A fitted model's guesses:

Formula & Symmetry & Method & Bulk modulus [GPa] \\
\hline
CsTa14S7N35O7 & Cm & ML-r²SCAN & 68 \\
Ta2Nb3Ru2 & C2/m & ML-r²SCAN & 225 \\